Task: estimate the ML-r2SCAN result for monoclinic ZrHf2Ca3N6 (No. 12).
Answer: average LO phonon energy 70.2 meV

Task: estimate the ML-r2SCAN result for monoclinic CsF2PO2 (No. 15).
Answer: average LO phonon energy 26.6 meV

Q: What does ML-r2SCAN give for RbBSe2 (Cmc21)?
A: The average LO phonon energy is 14.6 meV.

Q: What does ML-r2SCAN+rVV10 and r2SCAN give for tetragonal Ga4GeAs2Se (No. 121)?
A: The average LO phonon energy is 30.0 meV.

Task: estimate the ML-r2SCAN result for PbP2O4 (P21/c).
Answer: average LO phonon energy 39.7 meV

Q: What does ML-r2SCAN give for monoclinic ZnSr2TeO6 (No. 14)?
A: The average LO phonon energy is 57.2 meV.

Task: estimate the ML-r2SCAN result for rhombohedral ZrBi2CaS6 (No. 166).
Answer: average LO phonon energy 30.2 meV

Task: estimate the ML-r2SCAN result for triclinic Sr2B10O17 (No. 2).
Answer: average LO phonon energy 69.9 meV

Q: What does ML-r2SCAN give for triclinic ZnY2B2Se3O4 (No. 2)?
A: The average LO phonon energy is 39.9 meV.

Q: What does ML-r2SCAN give for tetragonal ZnSnP2 (zinc tin phosphide) (No. 115)?
A: The average LO phonon energy is 40.8 meV.

Q: What does ML-r2SCAN give for AgIO4 (I41/a)?
A: The average LO phonon energy is 27.0 meV.

Task: estimate the ML-r2SCAN result for rhombohedral SbAlO3 (No. 167).
Answer: average LO phonon energy 69.0 meV

Task: estimate the ML-r2SCAN result for tetragonal CdTiSb2As4 (No. 82).
Answer: average LO phonon energy 22.0 meV

Q: What does ML-r2SCAN give for SrMg2Ta6BeO12 (R3m)?
A: The average LO phonon energy is 60.0 meV.

Q: What does ML-r2SCAN give for hexagonal CdMg2LaP3 (No. 194)?
A: The average LO phonon energy is 34.2 meV.

Q: What does ML-r2SCAN+rVV10 and r2SCAN give for triclinic C9H11BrN2O3 (No. 2)?
A: The average LO phonon energy is 39.5 meV.

Q: What does ML-r2SCAN give for monoclinic Sn2ZnNa2S6 (No. 9)?
A: The average LO phonon energy is 28.0 meV.

Task: estimate the ML-r2SCAN result for orthorhombic Dy3Sr2Rb3Se10 (No. 19).
Answer: average LO phonon energy 19.5 meV

Q: What does ML-r2SCAN give for tetragonal YbClF (No. 129)?
A: The average LO phonon energy is 31.3 meV.

Q: What does ML-r2SCAN give for triclinic HfCeSrBaO6 (No. 2)?
A: The average LO phonon energy is 62.4 meV.

Task: estimate the ML-r2SCAN+rVV10 and r2SCAN result for RbErS2 (P63/mmc).
Answer: average LO phonon energy 34.0 meV

Task: estimate the ML-r2SCAN result for orthorhombic Gd2GeO5 (No. 62).
Answer: average LO phonon energy 67.0 meV

Task: estimate the ML-r2SCAN result for orthorhombic NaSbO3 (sodium antimonate) (No. 52).
Answer: average LO phonon energy 62.8 meV

Q: What does ML-r2SCAN+rVV10 and r2SCAN give for BiAsS3 (R3m)?
A: The average LO phonon energy is 25.7 meV.